Within ML-DFT (r2SCAN), the (10-10) surface plane of Zn₄VZr [P6₃mc] is found to have a surface formation energy of 1.75 J m-2.
Within ML-hybrid DFT (HSE06), CsCdTiNbO6 [Pc] is found to have a static relative permittivity of 39.5.
An Al-on-Ge substitution in Cu₆BaGe₂S₈ [Pbcm] was studied in ML-r2SCAN with HSE06 band edges (remark: further charges may be stable), where its trap level Et − Ev (0/−1) equals 0.10 eV.
Interstitial P in Sr2MgAsP [Cmc21] was studied in ML-hybrid DFT (HSE06) (remark: further charges may be stable), where its trap level Et − Ev (+1/0) equals 0.78 eV.
Within an ML model of a dielectric-dependent hybrid + SOC, SrZrO3/Sr0.5Pb0.5ZrO3 on LaScO3(001) (remark: this method failed a lab check) is found to have an Ev(SrZrO₃) - Ev(Sr₀.₅Pb₀.₅ZrO₃) of -1.37 eV.
Within ML-r2SCAN+rVV10 with HSE06 band edges, P4/nmm BiOI(001) on P3121 Te(10-10) is found to have an Ev(BiOI) - Ev(Te) of -2.26 eV.
amorphous Zr60Al27Ta13 oxide was studied in ML-r2SCAN+rVV10 (remark: a learned potential made the glass), where its formation energy E_f equals -3.47 eV atom⁻¹.
A Se-on-As substitution in MgBa₂As₂ [Cmc2₁] was studied in ML-r2SCAN+rVV10 with HSE06 band edges (remark: further charges may be stable), where its trap level Et − Ev (+1/0) equals 1.48 eV.
Within ML-r2SCAN+rVV10, Pnnm InS(010) on R-3m RbHoO2(0001) (remark: this method failed a lab check) is found to have a W_sep of 0.35 J m-2.
Within ML-DFT (r2SCAN), PdCu3 on InP(001) is found to have a γ_int of 0.52 J m-2.
Within ML-r2SCAN+rVV10, amorphous 72.1ZnO–18.6GeO₂–9.3Al₂O₃ (mol%) (remark: a learned potential made the glass) is found to have a gravimetric density of 4.86 g/cc.
Within ML-r2SCAN+U, Ca2AlTiO5 [Cc] (remark: without LO-TO splitting) is found to have an ω_max(Γ) of 829 cm-1.